* orthorhombic TaON(010) slab (Pca2$_{1}$, #29): ML-r2SCAN+rVV10 IP 7.17 eV